These calculated values have been blurred a little, so none is exact.

The short answer is that the approximate DFT-r2SCAN transition level above valence band (0/-2) for an Oᵢ center in 4H-silicon carbide is 2.10 eV.
In the approximate PBE0 description of Mg_{Sc}-Al_{Sc} in cubic scandium oxide (Ia3̄), the transition level above valence band (0/-1) is about 1.50 eV.
Property: transition level above valence band (-1/-2); system: Ge_{Al}-Cl_{O} in alpha-alumina (R3̄c); approximate PBE0 value: about 8.13 eV.
Going by approximate DFT-r2SCAN, the transition level above valence band (+3/+2) for a vacancy of C next to a vacancy of C in 4H-SiC (P63mc) should be 0.65 eV.
Based on approximate PBE0, the transition level above valence band (+1/0) for Mg_{Si}-As_{Si} in alpha-quartz silica (P3₂21) (remark: the host may rearrange around As_Si–Mg_Si(+1)) is estimated at about 1.44 eV.
For Si_{Hf}-C_{O} in hafnium oxide (Pca2₁), we find the approximate DFT-HSE06 transition level above valence band (+1/-2) to be 3.70 eV.
The approximate DFT-HSE06 number for the transition level above valence band (0/-2) of Ca on Zr's site next to Ge on Zr's site in monoclinic ZrO2 (P21/c) (remark: the host may rearrange around Ca_Zr–Ge_Zr(0)) is about 1.55 eV.
The transition level above valence band (+5/+4) obtained with approximate DFT-r2SCAN for a N_{O} center in monoclinic zirconia (P2₁/c) is 0.27 eV.
What does approximate PBE0 give for the transition level above valence band (+1/0) of V_{Al}-Zn_{Al} in wurtzite aluminum nitride (remark: Zn_Al–v_Al(+1) can rearrange into a lower defect; Zn_Al–v_Al can rearrange into a lower defect)? about 0.90 eV.
Next is Ti_{Mg}-F_{O} in magnesium oxide (Fm3̄m), where approximate DFT-r2SCAN puts the transition level above valence band (+1/0) at 5.67 eV.
In the case of Zr_{Sc}-F_{O} in C-type scandium oxide, the transition level above valence band (+1/0) from approximate DFT-HSE06 is about 5.02 eV.
The approximate PBE0 result for the transition level above valence band (+2/+1) of Al on In's site next to Si on In's site in bixbyite In2O3 (Ia-3) is about 0.8 eV.
Note on V_{B}-Be_{B} in h-boron nitride (remark: Be_B–v_B(0) can rearrange into a lower defect; Be_B–v_B(0) has rearranged away from the named sites; Be_B–v_B can rearrange into a lower defect): transition level above valence band (0/-1) with approximate DFT-HSE06 is 1.88 eV.
If you need the transition level above valence band (+2/0) for Ga_{Al}-C_{O} in alpha-alumina, approximate DFT-r2SCAN gives about 2.18 eV.
For B on Si's site next to N on O's site in alpha-quartz SiO2 (P3221) (remark: B_Si–N_O(+2) has rearranged away from the named sites; the host may rearrange around B_Si–N_O(+2)), approximate PBE0 gives the transition level above valence band (+2/+1) as about 0.14 eV.
The approximate DFT-HSE06 value of the transition level above valence band (+1/0) for Hᵢ-In_{Hf} in monoclinic hafnium oxide (P2₁/c) is about -0.05 eV.
Approximate DFT-HSE06 puts the transition level above valence band (0/-2) for O_{P}-O_{P} in zincblende gallium phosphide (remark: the host may rearrange around O_P–O_P(0)) at about 2.2 eV.
